Machine-learning estimates for possibly hypothetical materials

* Ir2MnTa [P4/mmm, No. 123], (001) surface: ML-r2SCAN γ_surf 2.8 J m⁻²
* Ca3SeO6 [R-3, No. 148], (01-12) surface: ML-r2SCAN ionization potential (IP) 4.8 eV
* Mo6SnMg3O16 [P63mc, No. 186]: ML-r2SCAN low-frequency dielectric constant 14
* TaHf2O5N [P21/c, No. 14]: ML-HSE06 estimated Eg 4.2 eV
* tetragonal MoSi2(001)/trigonal ZrSe2(0001) stack: ML-r²SCAN+rVV10 with HSE06 band edges (remark: this method failed a lab check) ΦBn 0.2 eV
* CdB2Te4 [P-3m1]: ML-HSE06+D3 estimated Eg 0.4 eV
* SnNd2S5 [Pbam, No. 55]: ML-r2SCAN (remark: without LO-TO splitting) highest Γ-point phonon frequency 330 1/cm
* MgErLiTe3 [P6322, No. 182]: ML-r²SCAN+rVV10 G 26 GPa